Q: What does ML-r2SCAN give for orthorhombic LaPt₃GeSi in Cmcm?
A: The crystal binding energy relative to isolated atoms is 5.95 eV/atom.

Q: What does ML-r2SCAN give for tetragonal CaGdV₂Ge₂ in P4mm?
A: The optical reflectivity R at 450 nm is 45.9 %.

Task: estimate the ML-r2SCAN and r2SCAN+rVV10 result for Zn(N3)2 in P21/c.
Answer: highest polar LO phonon frequency 2334 1/cm

Q: What does ML-r2SCAN give for tetragonal AgZnInF₆ in P4₂nm?
A: The hole eff. mass (ab plane) is 6.0 m_e.